Estimated by a model fitted to DFT

estimated r2SCAN+rVV10 run on NbP (001) on a K3AuO (110) substrate (remark: this method failed a lab check: work of separation) finished: work of separation = 1.56 J/m²
estimated r2SCAN+rVV10 run on NdBO3 (011) on a MnF2 (101) substrate finished: work of separation = 1.02 J/m²
estimated r2SCAN+rVV10 run on Pd (001)/YAlO3 (010) (orthorhombic perovskite structure) interface (remark: this method failed a lab check: a work of adhesion's change between two substrates) finished: work of separation = 2.06 J/m²
estimated r2SCAN+rVV10 run on Fe3Si (100) on a Pb (100) substrate finished: work of separation = 1.92 J/m²
estimated r2SCAN+rVV10 run on Ti6Ge5 (110) on a LaNi2 (111) substrate finished: work of separation = 3.01 J/m²
estimated r2SCAN+rVV10 run on AlTi4N3 (0001) on a FeNi3 (111) substrate finished: work of separation = 5.56 J/m²
estimated r2SCAN+rVV10 run on SmRh (111) on a Ti3Al (0001) substrate finished: work of separation = 3.64 J/m²
estimated r2SCAN+rVV10 run on LaZn (100) on a ZrSi2 (021) substrate finished: work of separation = 2.59 J/m²
estimated r2SCAN+rVV10 run on P63/mmc Co(0001) on R-3m PdCoO2(01-15) finished: work of separation = 2.35 J/m²
estimated r2SCAN+rVV10 run on Re (0001)/Mg-ended KMgF3 (001) (cubic perovskite structure) interface (remark: this method failed a lab check: a work of adhesion's change between two substrates) finished: work of separation = 0.54 J/m²
estimated r2SCAN+rVV10 run on I4/m Ga2Te5(101) on Cc Cu2SnS3(010) finished: work of separation = 0.89 J/m²
estimated r2SCAN+rVV10 run on Nb3Ge (111) on a Pt3Te4 (0001) substrate finished: work of separation = 2.4 J/m²